{"formula": "Ni–Ti–Si metallic glass (60 at.% Ni, 36 at.% Ti and 4 at.% Si)", "xc": "ML-DFT-r2SCAN", "remark": "a learned potential made the glass; the modulus is about 15% above a fully relaxed glass's", "modulus of elasticity [GPa]": 124}
{"formula": "a-Si₀.₆₅Al₀.₂₇La₀.₀₈Ox", "xc": "ML-r²SCAN+rVV10", "remark": "a learned potential made the glass", "modulus of elasticity [GPa]": 75}
{"formula": "amorphous Si72Al23Zr5 oxide", "xc": "ML-r²SCAN+rVV10", "remark": "a learned potential made the glass", "modulus of elasticity [GPa]": 74}
{"formula": "a-Si₀.₃₁₇C₀.₄₄₄N₀.₂₃₈:H (37 at.% H, ρ = 2.196 g/cm³)", "xc": "ML-r²SCAN+rVV10", "remark": "a learned potential made the glass", "modulus of elasticity [GPa]": 133}
{"formula": "amorphous B76N24 at 1.775 g/cm³", "xc": "ML-r²SCAN+rVV10", "remark": "a learned potential made the glass", "modulus of elasticity [GPa]": 154}
{"formula": "a-La₀.₄₅Hf₀.₂₅Ba₀.₁₈Ge₀.₁₂Ox", "xc": "ML-r²SCAN+rVV10", "remark": "a learned potential made the glass", "modulus of elasticity [GPa]": 76}
{"formula": "amorphous Zn18S22Se60", "xc": "ML-r²SCAN+rVV10", "remark": "a learned potential made the glass", "modulus of elasticity [GPa]": 17.3}
{"formula": "a-In₀.₆₃Mg₀.₂₅Hf₀.₁₂Ox", "xc": "ML-r²SCAN+rVV10", "remark": "a learned potential made the glass", "modulus of elasticity [GPa]": 117}